Estimates, from a fitted model

ML-estimated highest optical mode frequency [cm⁻¹]:
ordered BaMg₂As₀.₅P₁.₅ | 314
BaH₂S₂ | 2696
Er0.75Tb0.25Ga [Cmcm] | 208
CuN₄K₁₀ | 494
Si₃O₄ | 1047
Ca₂AgHN₃ | 2145
potassium rubidium silicide (K₂RbSi₁₇) [Fd3̄m, cubic] | 512
Bi₀.₉₅Sb₁.₀₅Te₃ | 153
MgScO(BiO₃) | 717
Sc₂Ge₂ZnS₄Se₂ | 363
niobium germanide (NbGe₃) | 265
hafnium calcium nitride (Hf₃CaN) | 467
KFeH2SeO5 | 1782
SrNi2 | 234
Fe₂O₇Os₂ [Imma, orthorhombic] | 728
Rb₃Nd₃YP₃O₁₅ | 1043
AgSb(PSe₃)₂ | 452
TaPO₄ | 1154
calcium scandium fluoride (CaSc₂F₈) | 551
EuMn₂S₂O₈ | 1064
Cs2CuCoF7 | 571
KSb₃H₂O₉ | 1754
strontium cobalt oxide (SrCoO₂) | 619
Tb₃ZnIn₉Ga₂S₂₂ | 381